La2MgPdO6 (P21/c) | ML-r²SCAN | ionic permittivity: 14.4
Tl2Cu2SiNiO5 (P-1), at 300 K | ML-r²SCAN+U | lattice thermal conductivity in 100 nm grains: 0.73 W/(m K)